## tetragonal Ti2As (I41/amd)
ML-DFT-r2SCAN results
lattice vibrational free energy at 200 K: 24.6 meV atom⁻¹

## tetragonal MgZn3Te4 (P-4m2)
ML-r2SCAN+rVV10 results
lattice vibrational free energy at 200 K: -7.4 meV atom⁻¹

## rhombohedral CaGe7P12 (R-3)
ML-DFT-r2SCAN results
lattice vibrational free energy at 200 K: 27.3 meV atom⁻¹

## monoclinic CaGa4O7 (C2/c)
ML-DFT-r2SCAN results
lattice vibrational free energy at 200 K: 58.9 meV atom⁻¹

## orthorhombic Nb2NiPt (Ama2)
ML-DFT-r2SCAN results
lattice vibrational free energy at 200 K: 6.8 meV atom⁻¹

## Mg3SnP2Se2 (P3m1)
ML-r2SCAN+rVV10 results
lattice vibrational free energy at 200 K: 17.6 meV atom⁻¹

## hexagonal SrAlSi (P-6m2)
ML-DFT-r2SCAN results
lattice vibrational free energy at 200 K: 14.7 meV atom⁻¹

## LiAgIn2Te4 (I-42m)
ML-r2SCAN+rVV10 results
lattice vibrational free energy at 200 K: -15.2 meV atom⁻¹

## orthorhombic BaBiO2Br (Cmcm)
ML-DFT-r2SCAN results
lattice vibrational free energy at 200 K: 11.0 meV atom⁻¹

## trigonal MgCa4O5 (P3m1)
ML-DFT-r2SCAN results
lattice vibrational free energy at 200 K: 48.3 meV atom⁻¹

## rhombohedral CuSr7MnTi7O24 (R3m)
ML-r2SCAN+U results
lattice vibrational free energy at 200 K: 48.9 meV atom⁻¹

## trigonal Ca2ScInMo3Se16 (P-3m1)
ML-r2SCAN+rVV10 results
lattice vibrational free energy at 200 K: -0.1 meV atom⁻¹

## tetragonal Sr5Sb3F (I4/mcm)
ML-r2SCAN+rVV10 results
lattice vibrational free energy at 200 K: -14.5 meV atom⁻¹

## rhombohedral Ba3ScInS6 (R-3c)
ML-r2SCAN+rVV10 results
lattice vibrational free energy at 200 K: 7.5 meV atom⁻¹

## MnSO3 (P21/m)
ML-DFT-r2SCAN results
lattice vibrational free energy at 200 K: 64.0 meV atom⁻¹

## orthorhombic Ta9S (Amm2)
ML-DFT-r2SCAN results
lattice vibrational free energy at 200 K: 2.2 meV atom⁻¹